Estimates, from a fitted model

# ML-estimated modulus of elasticity [gigapascals]; ML-estimated formation enthalpy [eV/atom]; ML-estimated hardness [GPa]
Ta0.15Pt0.85C: 167, 0.22, 10.1
Al0.9In0.1N: 286, -1.47, 15.7
Dy3Nb0.33As0.67O7: 178, -3.37, 8.7
Ti2GaZr0.2N0.8: 256, -1.13, 5.7
Fe0.97Ni0.03: 198, 0.01, 2.47
La4Pt3Se2O18: 121, -2.05, 6.1
KCaP: 39.7, -0.97, 1.95
F-43m ZrCo0.4Ni0.6Bi: 153, -0.52, 5.6
Hf3SiC2: 320, -0.99, 6.3
Ce4Mn6Si7: 156, -0.64, 6.6
Fe5Si0.91Ge0.09B2: 268, -0.30, 12.6
In4B: 47.1, 0.04, 1.41
AlMgBiO4: 143, -2.52, 7.2
Pm-3m TaMo3C4: 497, -0.30, 19.3
Ibam Al5Si2: 97, -0.01, 4.29
Fe0.981Si1.95Al0.05: 286, -0.33, 12.3
Co0.058Fe0.522Ga0.3333Mn0.3867: 168, -0.16, 4.99
Ti0.5Ta0.5C: 524, -0.92, 28.8
P6/mmm Hf0.3Zr0.7B2: 526, -1.09, 20.1
Ti0.66Ta0.33V0.0097Fe0.0003C: 506, -0.94, 34.2
KPd0.9Os0.1: 25.7, -0.01, 1.11
Fm-3m LiMg2Bi: 46.6, -0.35, 1.63
HfTi4NO4: 272, -2.68, 12.3
Mn3NiPt3: 220, -0.40, 4.03